# Properties predicted by machine learning

Calculations on the interface between Bi(0001) and AlN(11−20) with ML-r²SCAN+rVV10 (remark: this method failed a lab check) yield a work of separation W_sep of 0.50 J/m².

With ML-r²SCAN+rVV10 with HSE06 band edges, we obtain for ML GeSe/ZrSiS (remark: this method failed a lab check) a Schottky barrier height for electrons of 1.45 eV.